CoTa2In4 (I4/mmm) was studied in ML-r2SCAN meta-GGA, where its plasma frequency equals 3.17 eV. Within ML-r2SCAN meta-GGA, Ta5C3 (P2/m) is found to have a plasma frequency of 3.80 eV. Ba3Cu2Sb8Au (P4/mmm) was studied in ML-r2SCAN+rVV10, where its plasma frequency equals 4.76 eV. Within ML-r2SCAN meta-GGA, Na4RbTl (Fmmm) is found to have a plasma frequency of 2.38 eV. Within ML-r2SCAN meta-GGA, Ti2Cu7 (C2/m) is found to have a plasma frequency of 3.23 eV. Within ML-r2SCAN meta-GGA, Fe2CoNi (I4/mmm) is found to have a plasma frequency of 6.95 eV. Bi3CoAu (Cmcm) was studied in ML-r2SCAN meta-GGA, where its plasma frequency equals 3.56 eV. Within ML-r2SCAN meta-GGA, CuPt2Si (Pmmn) is found to have a plasma frequency of 6.11 eV.